Estimates, from a fitted model

Each compound, then its ML-estimated average atomic volume [Å³]
AgF2H2P: 13.3
Rb2MnAs2S6 (P21/c): 27
NaO5SnTa: 13.0
Se3Ge2: 26
CsCuH12N4Ti3 (#15): 10.6
As5H13NO7: 11.1
Y0.15Gd0.85OF: 13.8
K2O9PtSi3: 13.9